Estimates, from a fitted model

For each compound: ML-estimated thermal conductivity κ [W/(cm K)]; ML-estimated atomic volume Ω [Å³ per atom]; ML-estimated isotropic shear modulus [GPa]
CaHg₂As₂ is 0.0135 24.0 24
AlSCl₀.₉₆Br₀.₀₄ is 0.0250 23.9 11
SiBiO is 0.107 21.8 20
SiF₂NCl₃ is 0.0139 23.6 5.1
BrF is 0.0132 21.9 6.0
BiP is 0.077 25.9 23
Cs₃MgAg₂₇Te₁₅Se is 0.00189 26.0 12
MnSiSeO (P4/nmm, #129) is 0.0342 19.34 23
PrBiSe₂O is 0.0140 24.1 28
BaGa₁.₇Sb₀.₃GeS₆ is 0.0078 24.2 20
KPt₂Se₃ is 0.0218 25.1 12
CuCr₁.₃₃Sn₀.₆₇S₄ is 0.0136 18.21 36
Pr₃Al₅O₁₂ is 0.077 11.54 100
ZnO₀.₉₉Te₀.₀₁ is 0.275 12.15 44
MgGa₄Te₇ is 0.0148 30.9 17
Y₃VGa₅ is 0.0481 20.1 58
Pr₃Nd₆NbO₁₆ is 0.0130 15.17 60
MoZn₀.₇₃₁Bi₀.₁₂₉ is 0.129 15.70 77
RbInTe₂ is 0.0094 36.9 11
IrCuS₂ is 0.082 17.36 38
Ca₃ZnN₂O is 0.0389 15.43 56
MnY₂S₄ is 0.0315 23.8 25
SnCrSe₃ (R3̄, #148) is 0.0172 23.5 20
SrMn₀.₇₉Sb₀.₂₁O₃ is 0.0216 11.87 75